Task: estimate the ML model of the study of a defect (r2SCAN, against HSE06's band edges) result for the hydrogen interstitial in yttrium pyrosilicate in P2_1/c (remark: further charges may be stable).
Answer: defect's formation energy in mid-gap, under the growth that favours it 1.31 eV

Task: estimate the ML model of the study of a defect (r2SCAN+rVV10, against HSE06's band edges) result for interstitial Cu in Sr3LaBi3 in P213 (remark: further charges may be stable).
Answer: defect's formation energy in mid-gap, under the growth that favours it 1.09 eV

Task: estimate the ML model of the study of a defect (r2SCAN, against HSE06's band edges) result for the lithium interstitial in aluminum tantalate in Pbcn (remark: further charges may be stable).
Answer: defect's formation energy in mid-gap, under the growth that favours it -0.51 eV

Task: estimate the ML model of the study of a defect (r2SCAN, against HSE06's band edges) result for the phosphorus interstitial in Ag1 Cu3 I4 in P-43m (remark: further charges may be stable).
Answer: defect's formation energy in mid-gap, under the growth that favours it 2.38 eV

Q: What does ML-r2SCAN with HSE06 band edges give for a radium vacancy in Ge4 O9 Ra1 in P-6c2 (in the growth that favours it most) (remark: further charges may be stable)?
A: The formation energy with Fermi level in mid gap is 2.90 eV.

Task: estimate the ML-r2SCAN+rVV10 with HSE06 band edges result for a silver atom occupying a mercury lattice site in mercury sulfide in F-43m (in the growth that favours it most) (remark: further charges may be stable).
Answer: formation energy with Fermi level in mid gap 0.65 eV

Q: What does ML-r2SCAN+rVV10 with HSE06 band edges give for Te on Sb's site in K6Na3GaSb4 in P63/mmc (in the growth that favours it most) (remark: further charges may be stable)?
A: The formation energy with Fermi level in mid gap is 0.51 eV.

Task: estimate the ML-r2SCAN+rVV10 with HSE06 band edges result for an oxygen atom occupying a phosphorus lattice site in Cd8 Ga1 P15 in P1 (in the growth that favours it most) (remark: further charges may be stable).
Answer: formation energy with Fermi level in mid gap 1.74 eV

Q: What does ML-r2SCAN with HSE06 band edges give for a potassium atom occupying a barium lattice site in Ba3 O9 Te2 in P6_3/mmc (in the growth that favours it most) (remark: further charges may be stable)?
A: The formation energy with Fermi level in mid gap is 0.41 eV.

Q: What does ML-r2SCAN with HSE06 band edges give for Zn on O's site in SrY2O4 in Cmcm (in the growth that favours it most) (remark: further charges may be stable)?
A: The formation energy with Fermi level in mid gap is 1.52 eV.

Q: What does an ML model of the study of a defect (r2SCAN, against HSE06's band edges) give for a scandium atom occupying a titanium lattice site in O6 Pb4 Ti1 in Cc (remark: further charges may be stable)?
A: The defect's formation energy in mid-gap, under the growth that favours it is 0.38 eV.

Task: estimate the ML-r2SCAN+rVV10 with HSE06 band edges result for an oxygen atom occupying a nitrogen lattice site in C11H10N2 in P-1 (in the growth that favours it most) (remark: further charges may be stable).
Answer: formation energy with Fermi level in mid gap 1.37 eV